Predictions of a model fitted to DFT for real and hypothetical materials (not calculations).

Ti₆Mg₃Sr₃N₂ [P2/m], neutral missing N atom (V_N), nitrogen-rich environment by ML-r2SCAN → defect formation enthalpy ΔHf 4.33 eV
Zn₇Mg₂₄BaS₃₂ [P-43m], neutral missing Mg atom (V_Mg), magnesium-rich environment by ML-r2SCAN → defect formation enthalpy ΔHf 5.82 eV
Cu₆LaSr₂ [P6/mmm], neutral missing Cu atom (V_Cu), copper-rich environment by ML-r2SCAN → defect formation enthalpy ΔHf 0.43 eV
CuMnBa₂RbO₅ [P2₁/m], neutral missing O atom (V_O), oxygen-rich environment by ML-r²SCANh → defect formation enthalpy ΔHf 3.45 eV
Sr₂P₂S₆ [P2₁/c], neutral missing P atom (V_P), phosphorus-rich environment by ML-r2SCAN → defect formation enthalpy ΔHf 3.38 eV
Ni₂La₃S₇ [Cmcm], neutral missing Ni atom (V_Ni), nickel-rich environment by ML-r²SCAN+U → defect formation enthalpy ΔHf 1.19 eV
ScHf₂YC₂N₂ [Cm], neutral missing Y atom (V_Y), yttrium-rich environment by ML-r2SCAN → defect formation enthalpy ΔHf 6.58 eV
Sc₂MgO₄ [C2/m], neutral missing O atom (V_O), oxygen-rich environment by ML-r2SCAN → defect formation enthalpy ΔHf 6.74 eV
Ga₃Co₁₂Ge [R-3m], neutral missing Ge atom (V_Ge), germanium-rich environment by ML-r2SCAN → defect formation enthalpy ΔHf 1.72 eV
Al₈Pt₅Ni₂ [R-3m], neutral missing Ni atom (V_Ni), nickel-rich environment by ML-r2SCAN → defect formation enthalpy ΔHf 0.69 eV
Pt₂CuSr₇O₁₂ [C2], neutral missing O atom (V_O), oxygen-rich environment by ML-r2SCAN → defect formation enthalpy ΔHf 2.74 eV
Mo₄GaC₂Al [P-6m2], neutral missing Al atom (V_Al), aluminum-rich environment by ML-r2SCAN → defect formation enthalpy ΔHf 1.74 eV
CuPd₆Ta [P4/mmm], neutral missing Ta atom (V_Ta), tantalum-rich environment by ML-r2SCAN → defect formation enthalpy ΔHf 3.43 eV
lithium bisulfide [Pcca], neutral missing Li atom (V_Li), lithium-rich environment by ML-r²SCAN+rVV10 → defect formation enthalpy ΔHf 3.72 eV
Mn₉As₂Se₆ [Pmm2], neutral missing Se atom (V_Se), selenium-rich environment by ML-r²SCAN+rVV10 → defect formation enthalpy ΔHf 3.52 eV
Nb₅Ba₅O₁₇ [Pnnm], neutral missing Ba atom (V_Ba), barium-rich environment by ML-r2SCAN → defect formation enthalpy ΔHf 3.49 eV